# Values estimated by a neural network for materials that may not exist

With ML-r²SCAN, we obtain for CeZrCr₅GeB (space group P4̄2m, tetragonal) a smallest principal plasma frequency of 1.31 eV.

With ML-r²SCAN, we obtain for LaCd₂ (space group P6₃/mmc, hexagonal) a bare intraband plasma frequency ħω_p of 2.93 eV.

With ML-r²SCAN, we obtain for PrMn₂Ni₈Ag₃ (space group P2₁2₁2, orthorhombic) a daylight transmittance of a 10 nm film of 24.1 %.

With ML-r²SCAN, we obtain for Zr2MnAl (space group Amm2) a total magnetic moment per atom of 0.024 μ_B/atom.